Properties predicted by machine learning for real and hypothetical materials (not first-principles results).

crystal; space group; theory; longitudinal elastic wave velocity (vl) [km s⁻¹]
BaNi3Ge2; P63/mmc; ML-r²SCAN; 4.35
MnGa2Ir; P63/mmc, No. 194; ML-r²SCAN; 4.44